Learned estimates of DFT results for known or invented materials (not first-principles results)

Task: estimate the ML model of a learned potential result for a-AsSbTe (atomic ratio As:Sb:Te = 37:22:41).
Answer: density ρ 5.64 g cm⁻³